Estimates, from a fitted model

# ML-estimated bulk modulus [GPa]; ML-estimated energy of formation [eV/atom]; ML-estimated shear modulus [gigapascals]; ML-estimated Young's modulus [GPa]
Co3NTi3 = 230 -0.74 100 270
SrYbSi4N6.99O0.01 = 180 -1.52 110 283
Mn2Mo3S8 = 74 -0.93 38 95
CoTe0.1S1.9 = 90 -0.51 56 143
CS = 4.1 0.37 2.7 6.7
NZr3 = 140 -1.07 66 175
HgSe0.44S0.56 = 56 -0.23 16 42.0
AgCr4InO8 = 190 -2.08 63 163